Machine-learning estimates, not calculations

## monoclinic ZrO2, F_i-N_i pair
ML-HSE06 results
remark: shallow levels aren't counted
position of the +3/+2 level above the VBM: 0.53 eV

## monoclinic HfO2 (P21/c), complex of one In atom in place of a host Hf atom and La on the Hf sublattice at nearest-neighbour separation
ML-estimated HSE06 results
binding energy (positive if they attract) (In_Hf(0) + La_Hf(0) → In_Hf–La_Hf(0)): 1.25 eV